* kesterite Cu2ZnGeTe4, Dy_Zn, in the growth that favours it most: ML-r2SCAN+rVV10 with HSE06 band edges (remark: further charges may be stable) formation energy with Fermi level in mid gap 1.85 eV
* CdGa2GeN4 (110) surface (Pmn21, #31): ML-r2SCAN+rVV10 ionization energy 5.44 eV
* Nb2NiMn (P21/m), (001) surface: an ML model of the study of adsorption in HSE06+D4 (starting from r2SCAN's structures) adsorption energy of H by HSE06+D4 -1.03 eV
* melt-quenched amorphous Co42Si38B9O11 (2.226 g/cc): ML-r2SCAN+rVV10 (remark: a learned potential made the glass) formation energy -0.31 eV/atom